Within ML-r2SCAN+rVV10, Sn(100) on Y2SiO5(001) (X2 oxyorthosilicate structure) (remark: this method failed a lab check) is found to have a W_sep of 0.7 J/m2.
Within ML-HSE06 + spin-orbit coupling, an In0.4375Al0.5Ga0.0625Sb/In0.375Ga0.625As0.5Sb0.5 heterostructure, (001) orientation, at the in-plane lattice constant of InP (remark: this method failed a lab check) is found to have a CBM of In0.375Ga0.625As0.5Sb0.5 relative to In0.4375Al0.5Ga0.0625Sb of -0.5 eV.
The (10-11) surface of FrKNaBi (space group P-3m1) (from the bulk band edges) was studied in ML-DFT-HSE06, where its VBM depth below vacuum equals 2.4 eV.
Within ML-r2SCAN+rVV10, AgMg(110) on top of Ni2Si(210) (Co2Si type) (remark: this method failed a lab check) is found to have a W_sep of 2.6 J/m2.
SrMn2VO8As (space group I-42d, No. 122) was studied in ML-r2SCAN+U, where its shear modulus equals 36 GPa.
A Cl_{Se} center in tin(II) selenide (SnSe) (space group Pnma, No. 62) was studied in ML-r2SCAN+rVV10 with HSE06 band edges (remark: further charges may be stable), where its (+1/0) level relative to the valence band maximum equals 1.0 eV.
Within ML-DFT-r2SCAN, Si0.51W0.49Ox glass (remark: a learned potential made the glass) is found to have a static relative permittivity εr of 6.5.
Within ML-DFT-r2SCAN, CoVNO2 (space group Pc, No. 7) is found to have an E_form of -1.5 eV atom⁻¹.